Surrogate-model predictions

Within surrogate HSE, the Zn-B pair (Zn_Si–B_C) in 4H-SiC (remark: shallow levels aren't counted) is found to have an E(2−/1−) - E_VBM of 1.79 eV.

The Li-F pair (Li_i–F_O) in monoclinic HfO2 was studied in estimated HSE (remark: shallow levels aren't counted), where its E(0/2+) - E_VBM equals 5.02 eV.

Migration of the Zn_Ti–Vac_Ti pair in rutile TiO2 (charge state -6) was studied in ML-estimated r²SCAN, where its migration barrier equals 1.56 eV.

Within surrogate r²SCAN, Fe migration by the interstitial mechanism in GeO2 (P3121) (α-quartz, charge 0) is found to have a migration barrier of 0.41 eV.

The Na-N pair (Na_i–N_Ge) in Ge was studied in ML-predicted HSE, where its binding energy E_b for neutral pair from neutral constituents (positive if bound) equals 1.28 eV.

Within ML-HSE, Si on Te's site next to a vacancy of Cd in zinc-blende CdTe (F-43m) is found to have a binding energy E_b for neutral pair from neutral constituents (positive if bound) of 1.02 eV.

Within ML-HSE, the F-Pd pair (F_i–Pd_Si) in Si is found to have a binding energy E_b for (Pd_Si–F_i)^{×} from Pd_Si′ + F_i^{•} (positive if bound) of 1.05 eV.

Within surrogate HSE, the Zn-Se pair (Zn_Ca–Se_F) in CaF2 (Fm-3m) (remark: shallow levels aren't counted) is found to have an E(4+/5+) - E_VBM of 0.17 eV.